According to ML-HSE06, amorphous Si67Sr27Y6 oxynitride with 20% N (remark: a learned potential made the glass) has an estimated gap with tail states of 4.52 eV.
According to ML-r²SCAN with HSE06 band edges, ScGe on H-terminated diamond(001) (remark: this method failed a lab check) has an electron barrier of 4.52 eV.